Output of a DFT surrogate for real and hypothetical materials (not simulated directly).

Task: estimate the ML-r²SCAN with HSE06's shift result for amorphous Ge₇In₇Te₇₃Se₁₃ (remark: a learned potential made the glass; this method failed a lab check).
Answer: estimated optical band gap (Tauc) 0.64 eV

Q: What does ML-HSE06 give for NaOH [Pbcm]?
A: The estimated energy band gap is 5.43 eV.

Task: estimate the ML-PBEsol result for ordered Ga₀.₅In₀.₅Ho [I4/mmm] (remark: 4f levels left out).
Answer: estimated energy band gap 0.00 eV

Q: What does ML-r2SCAN give for the NiSi–In₂AsP(110) interface?
A: The interface energy per unit area is 1.20 J/m².

Task: estimate the ML-r2SCAN result for the (001) surface of Ba7Au2N2 [C2/m].
Answer: electron work function 2.56 eV

Task: estimate the ML-r2SCAN result for Zn₅GeW₃O₁₆ [P4₁].
Answer: average linear thermal expansion coefficient at room temperature 6.8 ppm/K

Q: What does ML-r2SCAN give for FeCaP [P6₃mc]?
A: The room-temperature resistivity is 76 μΩ-cm.

Q: What does ML-PBEsol give for Pd₂ReHf [Amm2]?
A: The room-temperature resistivity is 32.1 μΩ-cm.

Q: What does ML-r²SCAN with hybrid band edges give for a-Sc₀.₆Si₀.₄O₁.₀₃N₀.₄₄ on top of 4H-SiC (remark: a learned potential made the glass; this method failed a lab check)?
A: The barrier height for electrons going from 4H-SiC to Sc₀.₆Si₀.₄O₁.₀₃N₀.₄₄ is 1.10 eV.

Task: estimate the ML-HSE06+SOC result for the interface of Zn₀.₀₆₂₅Cd₀.₉₃₇₅Se₀.₉₃₇₅Te₀.₀₆₂₅ with GaAs₀.₃₁₂₅Sb₀.₆₈₇₅ (substrate: AlAs₀.₂₅Sb₀.₇₅(001)) (remark: this method failed a lab check).
Answer: barrier height for holes going from Zn₀.₀₆₂₅Cd₀.₉₃₇₅Se₀.₉₃₇₅Te₀.₀₆₂₅ to GaAs₀.₃₁₂₅Sb₀.₆₈₇₅ -1.22 eV

Task: estimate the ML model of a dielectric-dependent hybrid+SOC result for K0.5Ag0.5NbO3/LaScO3 on AgNbO3(001) (remark: this method failed a lab check).
Answer: barrier height for holes going from K₀.₅Ag₀.₅NbO₃ to LaScO₃ 0.35 eV

Task: estimate the ML-r2SCAN result for the (221) facet of Fe₂V₅Si [Pn3̄m].
Answer: electron work function 4.00 eV

Task: estimate the ML-r²SCAN with HSE06 band edges result for Cr replacing Li in LiSi₂N₃ [Cmc2₁] (in the growth that favours it most) (remark: further charges may be stable).
Answer: defect formation enthalpy with the Fermi energy at midgap 2.11 eV

Q: What does an ML model of the study of adsorption in HSE06 (starting from r²SCAN+rVV10's structures) give for the (110) facet of CuTe₅ [P4/mmm]?
A: The energy of oxygen adsorption with the Heyd–Scuseria–Ernzerhof (HSE06) functional is 2.01 eV.

Task: estimate the ML-HSEsol result for ordered Zn₀.₅Cd₀.₂₅Hg₀.₂₅Se [P1̄] (remark: without LO-TO splitting).
Answer: maximum zone-center phonon frequency (no LO-TO splitting) 225 1/cm

Task: estimate the ML-r²SCAN+U result for MnPNbO₆ [P2₁2₁2].
Answer: ΔEf -2.62 eV per atom

Q: What does ML-HSE06 give for the (-331) surface of Na2BaSi2O6 [P1] (from the bulk band edges)?
A: The VBM depth below vacuum is 6.57 eV.

Q: What does ML-r2SCAN give for CoSrC [Pnma]?
A: The ΔEf is 0.07 eV per atom.

Q: What does ML-r2SCAN give for Gd(OH)2Cl [P21/m] (at 300 K)?
A: The κL (isotopically pure) is 4.2 W/(m·K).

Q: What does ML-r2SCAN give for FrKSnO3 [C2/c] (at 300 K)?
A: The κL (isotopically pure) is 1.38 W/(m·K).

Task: estimate the ML-r2SCAN result for a neutral O monovacancy in PbZnHfLu₂O₇ [P4/mmm] (O-rich).
Answer: energy of formation 4.98 eV

Q: What does ML-HSE06+SOC give for the interface of Al₀.₇₅Ga₀.₂₅As₀.₅₆₂₅Sb₀.₄₃₇₅ with CdSe (substrate: GaSb(001)) (remark: this method failed a lab check)?
A: The barrier height for electrons going from Al₀.₇₅Ga₀.₂₅As₀.₅₆₂₅Sb₀.₄₃₇₅ to CdSe is -0.92 eV.

Task: estimate the ML-r²SCAN+U result for GaLu₃Gd₂Ba₃O₁₂ [R3̄].
Answer: estimated energy band gap 4.13 eV

Task: estimate the ML model of a dielectric-dependent hybrid+SOC result for the interface of SrSn₀.₅Ge₀.₅O₃ with Sr₀.₅Pb₀.₅TiO₃ (substrate: LaGaO₃(001)) (remark: this method failed a lab check).
Answer: barrier height for holes going from SrSn₀.₅Ge₀.₅O₃ to Sr₀.₅Pb₀.₅TiO₃ -1.59 eV

Task: estimate the ML-r2SCAN result for Mg2MnIn [P4/mmm].
Answer: bulk modulus 51.7 GPa

Q: What does ML-r²SCAN+U give for Cs7Ni7Ag3F33 [P1] (remark: without LO-TO splitting)?
A: The maximum zone-center phonon frequency (no LO-TO splitting) is 611 1/cm.

Q: What does ML-r2SCAN give for amorphous Ge51P49 (remark: a learned potential made the glass)?
A: The energy of formation ΔEf is 0.08 eV per atom.

Q: What does ML-r2SCAN give for the (100) facet of Ga₂Y₃La [Fmm2]?
A: The surface energy per unit area is 1.05 J/m².

Task: estimate the ML-HSE06+SOC result for the interface of Hg₀.₃₁₂₅Mg₀.₆₈₇₅Te with InSb (substrate: CdTe(001)) (remark: this method failed a lab check).
Answer: barrier height for holes going from Hg₀.₃₁₂₅Mg₀.₆₈₇₅Te to InSb -0.92 eV

Q: What does ML-r²SCAN+rVV10 with HSE06 band edges give for the IrO₂(110) (P4₂/mnm)/CaTiO₃(001) (Pnma) contact (remark: this method failed a lab check)?
A: The electron injection barrier is 1.16 eV.

Task: estimate the ML-r²SCAN+rVV10 result for the (01-12) surface of Tl3SbS3 [R3m].
Answer: surface energy per unit area 0.32 J/m²

Task: estimate the ML-r2SCAN result for LiFO4·H2O [C2/c].
Answer: high-frequency dielectric constant 2.30